Q: What does ML-r²SCAN give for La2Y3Co5Sb10 (Cmm2)?
A: The bulk elastic modulus is 80 GPa.

Task: estimate the ML model of the study of adsorption in HSE06+D4 (starting from r²SCAN+rVV10's structures) result for a (011)-oriented Ag₅Si₂F₁₃ surface (P-1).
Answer: HSE06-D4 adsorption energy of CO -0.81 eV

Task: estimate the ML-r²SCAN result for KBaBP₂O₈ (Cc).
Answer: high-frequency dielectric constant ε∞ 2.54

Q: What does ML-HSE06 give for Fe₂ZrO₅ (Cmcm)?
A: The estimated band gap is 3.82 eV.

Task: estimate the ML-r²SCAN result for MgBe₂As₂ (P-3m1) (temperature: 300).
Answer: lattice contribution to the thermal conductivity at room temperature (directional average, single isotope per element, r2SCAN + BTE) 12.2 W/(m·K)

Q: What does ML-r²SCAN give for ScSiTaS₆ (P4₂nm)?
A: The static εr is 22.0.

Q: What does ML-r²SCAN+rVV10 give for Cd4Mn2Te5 (I41/amd)?
A: The bulk elastic modulus is 40.4 GPa.

Q: What does ML-r²SCAN give for CrPd₈Pt₂ (C2/m)?
A: The estimated band gap is 0.00 eV.

Task: estimate the ML-r²SCAN+rVV10 result for Rb₆U₃Be₃HgPb₆Se₂₂ (C2/m).
Answer: conduction-band effective mass 13.4 m0

Task: estimate the ML-r²SCAN result for a (010)-oriented NbAl₂ surface (Cmmm).
Answer: specific surface energy 1.71 J/m^2

Q: What does ML-r²SCAN give for SrNdGaO4 (R3m) (at 300 K)?
A: The isotopically pure lattice thermal conductivity is 3.9 W/(m·K).

Task: estimate the ML-r²SCAN result for the (01-15) surface of Mg4TiTa3N8 (R-3m).
Answer: specific surface energy 1.56 J/m^2